{"formula": "Ni₃FeZrP₂", "sg": "R-3m, no. 166", "xc": "ML-r2SCAN meta-GGA", "electron-phonon resistivity at 300 K [uOhm cm]": 57}